Estimates for ideal, clean interfaces

Crystal, Method, Remark, Ideal work of separation [J/m2]
Tl(0001)/Ga2O3(11−20) (corundum structure), estimated r2SCAN+rVV10, this method failed a lab check: a work of adhesion's change between two substrates, 0.67
tetragonal CrO2(101) on hexagonal ZnO(10-10), estimated r2SCAN+rVV10, this method failed a lab check: work of separation, 1.32
Fm-3m MgS(100) on Pca21 HfO2(100), estimated r2SCAN+rVV10, -, 1.66
hexagonal ZrB2(11-20) on cubic ScB12(110), estimated r2SCAN+rVV10, -, 4.47
tetragonal Mo5Si3(101) on rhombohedral IrF3(01-12), estimated r2SCAN+rVV10, this method failed a lab check: work of separation, 2.93
orthorhombic Ru2Si(001) on D0a Cu3Al(021), estimated r2SCAN+rVV10, -, 3.89
tetragonal VNi3(001) on corundum-type Cr2O3(0001), estimated r2SCAN+rVV10, this method failed a lab check: work of separation, 2.86
Im-3m Nb(110) on P-3m1 MgCl2(0001), estimated r2SCAN+rVV10, this method failed a lab check: work of separation, 0.23
tetragonal Ni2B(211) on tetragonal AgGaSe2(101), estimated r2SCAN+rVV10, this method failed a lab check: work of separation, 1.64
orthorhombic Ni2Si(001) on cubic TiIr3(100), estimated r2SCAN+rVV10, -, 4.91
Pt(111) on MgCO3(10−14) (calcite structure), estimated r2SCAN+rVV10, this method failed a lab check: a work of adhesion's change between two substrates, 0.57
cubic ScB12(110) on cubic VH2(111), estimated r2SCAN+rVV10, -, 2.78
trigonal Ta2C(0001) on cubic GaP(110), estimated r2SCAN+rVV10, this method failed a lab check: work of separation, 3.28
CsCl-type YAg(111) on trigonal Sc2C(10-10), estimated r2SCAN+rVV10, -, 2.03
Imma SiB3(100) on F-43m GaSb(110), estimated r2SCAN+rVV10, -, 2.16
tetragonal VNi3(112) on orthorhombic ScGe(010), estimated r2SCAN+rVV10, -, 3.1